Task: estimate the ML-r2SCAN result for tetragonal CuAg3GeAu3 (space group I4/mmm).
Answer: incompressibility 119 GPa

Q: What does ML-r2SCAN+rVV10 give for bilayer Al2Se3 (remark: this method failed a lab check)?
A: The interlayer separation energy is 0.25 J m⁻².

Task: estimate the ML-r2SCAN+rVV10 with HSE06 band edges result for Fm-3m ZrN(100) on Pmc21 AlCuC2(110) [wurtzite (10-10)], fit 3 (remark: this method failed a lab check).
Answer: n-type Schottky barrier height 0.8 eV

Task: estimate the ML model of a dielectric-dependent hybrid + SOC result for β-Al1.25In0.25Ga0.5O3/β-Al1.5In0.5O3 on β-In0.25Ga1.75O3(010) (remark: this method failed a lab check).
Answer: valence band offset E_v(β-Al1.25In0.25Ga0.5O3) − E_v(β-Al1.5In0.5O3) 0.1 eV